Surrogate-model predictions (not calculations):

- Ir$_3$Al–SiO$_2$ interface: ML-r2SCAN (remark: a learned potential made the glass) unrelaxed interfacial separation energy per unit area 0.94 J m⁻²
- Ni3Cu on amorphous HfO2 with 4.5 O/nm² between them: ML-r2SCAN (remark: a learned potential made the glass) unrelaxed interfacial separation energy per unit area 2.58 J m⁻²